Estimates, from a fitted model

For each compound: ML-estimated volume per atom [Å^3]; ML-estimated heat conductivity [W m⁻¹ K⁻¹]; ML-estimated bulk modulus [GPa]
Ni6CeCo12 12.0, 25, 180
LiLuPb 23, 2.7, 56
K3TbAs2S8 (C2/c) 27, 1.0, 19
YbAl2Si 18.7, 25, 80
TmCeSe3 26, 1.0, 71
GeIrS 16.4, 15, 170
Nd6S1.2O2.8BrN3 19.3, 2.3, 90
La2Ga6C3 16.8, 3.5, 100
KRb5Ti6O27 15.2, 1.4, 50
CaCd2In 24, 44, 48
HfV2SnH2O7 11.5, 1.8, 90
TiNiP 12.5, 8, 180
V4S3O16 11.5, 5.0, 50
Sc1.97Y0.03O3 (Ia-3) 11.9, 13, 190
CoO3F 12.1, 3.8, 27
Sb0.95Ir0.05ClO 21, 1.5, 26